The following values are all machine-learning estimates of the named functional's results, rather than calculations or measurements. Some random noise has been added.

Estimated segregation energy (final minus initial energy as the dopant leaves the semiconductor interior for the best interface site) for the Sr5Ge3/SiGe(001) heterointerface hosting one Zn atom in an interstitial position (remark: an idealized interface) (surrogate r2SCAN): -2.2 eV.
Note on an extra Hf atom between lattice sites at the junction of Pt3Si and Ge(001) (remark: an idealized interface): dopant segregation energy with surrogate r2SCAN is about -2.48 eV.
With exchange and correlation described by surrogate r2SCAN+rVV10, the work of adhesion (energy per area to part the interface into relaxed surfaces, leaving the impurity where the energy is lower) for the Ag(111)/B-ended aluminium diboride-type TiB2(0001) interface with O at an areal density of 3.6 nm^-2 (remark: this method has passed no lab check, and failed one on pairs that react) is 2.0 J/m².
Note on interstitial Ta located at the Ge(110)/Sr5Ge3 boundary (remark: an idealized interface): dopant segregation energy (best interface site relative to the semiconductor interior, negative if the interface is preferred) with surrogate r2SCAN is -2.3 eV.
Applied to the vacancy-dopant cluster NAs2V in germanium, surrogate HSE06 gives the total complex binding energy (summed formation energies of the neutral constituents minus that of the neutral cluster) as 4.5 eV.
Within the surrogate r2SCAN approximation, the segregation energy (energy change on moving the dopant from inside the semiconductor to its most stable interface site) for an interstitial Ti atom at the interface of LaB6 on Si(001) (remark: an idealized interface) takes the value -0.89 eV.
Within the surrogate HSE06 approximation, the interstitial trapping energy (energy before capture minus energy after, neutral charge states throughout) for a single vanadium interstitial trapped by a monovacancy with three Se substituted in its first shell in Ge (Fd-3m) takes the value 1.8 eV.
The surrogate r2SCAN result for the interface segregation energy (referenced to the dopant inside the semiconductor, negative if the best interface site attracts it) of a single Ru interstitial at the plane of contact between amorphous Lu2O3 and Ge(001) (remark: an idealized interface; a learned potential made the glass) is -0.4 eV.
In the case of one W atom in an interstitial position at the interface of Si(111) with an overlayer of IrGe (MnP type) (remark: an idealized interface), the bulk-to-interface segregation energy from surrogate r2SCAN is about -2.0 eV.
When a film of Bi(0001) on ζ-Fe2N-type Mo2C(111) with Si impurities at 2.7e14 cm⁻² at the interface (remark: not checked against measurements) is treated with surrogate r2SCAN, the interfacial work of separation (both surfaces relaxed, impurity retained by the one that binds it more strongly) is 0.9 J/m2.
